Ti2Ir4S3O21 (Pmn2_1); ML-r2SCAN+rVV10 and r2SCAN; averaged LO-phonon energy E_LO 71.9 meV
hafnium titanate (HfTiO4) (I4_1md); ML-DFT-r2SCAN; averaged LO-phonon energy E_LO 78.1 meV
Ba3Ti2O7 (I4/mmm); ML-DFT-r2SCAN; averaged LO-phonon energy E_LO 73.1 meV
LiMo2SbO8 (C2/c); ML-DFT-r2SCAN; averaged LO-phonon energy E_LO 65.3 meV
Na4TiO4 (P-1); ML-DFT-r2SCAN; averaged LO-phonon energy E_LO 57.5 meV
K2TaNbSi4O14 (P4bm); ML-DFT-r2SCAN; averaged LO-phonon energy E_LO 66.3 meV
Li2BiTaO6 (Pc); ML-DFT-r2SCAN; averaged LO-phonon energy E_LO 67.6 meV
Ba2MgSbN (Cmc21); ML-r2SCAN+rVV10 and r2SCAN; averaged LO-phonon energy E_LO 30.7 meV
double perovskite Sr2InTaO6; ML-DFT-r2SCAN; averaged LO-phonon energy E_LO 67.1 meV
SrCaMgSbN (P1); ML-r2SCAN+rVV10 and r2SCAN; averaged LO-phonon energy E_LO 37.2 meV
lanthanum oxide (La2O3) (R-3c); ML-DFT-r2SCAN; averaged LO-phonon energy E_LO 64.8 meV
KLiCe2Se4 (Cmcm); ML-DFT-r2SCAN; averaged LO-phonon energy E_LO 23.7 meV